Formula; Method; Remark; Work of separation [J/m²]
I41/amd Sn(110) on P-3m1 Y2O3(0001); ML-r2SCAN+rVV10; this method failed a lab check; 0.47
Pbam Bi2Al4O9(010) on Pa-3 RuSe2(100); ML-r2SCAN+rVV10; this method failed a lab check; 0.38
VRh3 (110) on top of monoclinic MoO2 (10-1); ML-r2SCAN+rVV10; this method failed a lab check; 2.90
Au (110) on top of ScPtSb (100); ML-r2SCAN+rVV10; this method failed a lab check; 2.20